Properties predicted by machine learning for possibly hypothetical materials (not calculations).

Calculations on amorphous As50Ta50 oxide with ML-r2SCAN (remark: a learned potential made the glass) yield an estimated gap with tail states of 3.52 eV. With ML-r2SCAN, we obtain for K2ScBe2CdF11 in R-3, #148 a B0 of 34.3 GPa.